Surrogate-model predictions

Compound, Functional, Remark, Separation work [J m⁻²]
hexagonal YSi2(10-11) on La2GeI2(0001), ML-r²SCAN+rVV10, this method failed a lab check: work of separation, 0.33